Compound  Space group  Case  Theory  Ionization energy [eV]
Hf2(GeN2)N2  P21/c  (111) surface  ML-DFT-r2SCAN  5.3
trigonal BaAg2PbS4  P3121  (0001) surface  ML-DFT-r2SCAN  4.2
GeP2  Pnma  (101) surface  ML-DFT-r2SCAN  5.6
rhombohedral Mg2AsBr  R-3m  (0001) surface  ML-DFT-r2SCAN  5.0
orthorhombic ZnPtO2  Pmna  (111) surface  ML-DFT-r2SCAN  5.2
cubic TlAsCl6  F-43m  (110) surface  ML-r2SCAN+rVV10  7.5
cubic Sr4Se3S  Pm-3m  (111) surface  ML-r2SCAN+rVV10  4.7
tetragonal LaVO4  I41/amd  (100) surface  ML-DFT-r2SCAN  7.3
Ac2FeN3  Immm  (103) surface  ML-DFT-PBEsol  3.0
rhombohedral Mg4HgS5  R3m  (11-20) surface  ML-r2SCAN+rVV10  6.0
tetragonal ZnHgSi2Sb4  I-42d  (001) surface  ML-DFT-r2SCAN  4.7
monoclinic Li2SnSiS4  Cm  (001) surface  ML-r2SCAN+rVV10  5.4
rhombohedral AgCrS2  R-3m  (10-14) surface  ML-DFT-r2SCAN  5.5
monoclinic CuNbO4  P2/c  (310) surface  ML-DFT-r2SCAN  7.1
MgAl2C2  I-42d  (110) surface  ML-DFT-PBEsol  4.4
rhombohedral BeGaAsSe  R3m  (11-20) surface  ML-r2SCAN+rVV10  5.5
monoclinic LaSbO4  C2/c  (010) surface  ML-DFT-r2SCAN  7.1
monoclinic Ca2Mg10Ag6Sn3P14  Pc  (110) surface  ML-DFT-r2SCAN  4.5
monoclinic Tl3Cu5O4  C2/m  (001) surface  ML-r2SCAN+U  4.3
orthorhombic RaTiO3  Pbcm  (110) surface  ML-DFT-r2SCAN  5.6
monoclinic YMnBO5  P21/c  (10-2) surface  ML-r2SCAN+U+rVV10  6.4
trigonal Ba2(CN2)F2  P-3m1  (01-11) surface  ML-r2SCAN+rVV10  4.4
orthorhombic In4B2O9  Cmcm  (010) surface  ML-DFT-r2SCAN  6.9
CsHP2O6  P-1  (101) surface  ML-r2SCAN+rVV10  7.2